O1 Zn1 (F-43m), hydrogen interstitial defect (H_i) by ML-r2SCAN with HSE06 band edges (remark: further charges may be stable) → transition level above valence band (+1/0) 2.4 eV
Cu2 Ge1 Hg1 S4 (Pmn2_1), lanthanum atom occupying a mercury lattice site (La_Hg) by ML-r2SCAN with HSE06 band edges (remark: further charges may be stable) → transition level above valence band (+1/0) 1.2 eV
Al2 La9 Mg3 S21 Tl1 (P-1), lanthanum on the magnesium site (La_Mg) by ML-r2SCAN with HSE06 band edges (remark: further charges may be stable) → transition level above valence band (+1/0) 2.0 eV
CaMg2S3 (P-3m1), interstitial S by ML-HSE06 (remark: further charges may be stable) → transition level above valence band (+1/0) 0.5 eV